ML-DFT (r2SCAN) predicts that Au5Zr8O16 [P1] has a volume per atom of 14.2 Å3/atom.
ML-DFT (r2SCAN) predicts that Mg₂MoO₄(SnO₃) [#4] has a F_vib including zero-point energy at 600 K of -34 meV/atom.